Output of a DFT surrogate for possibly hypothetical materials (not simulated directly):

According to ML-r2SCAN+U, HgMnO3 (space group #166) (remark: without LO-TO splitting) has a highest phonon wavenumber at q = 0 (without LO–TO splitting) of 689 cm-1.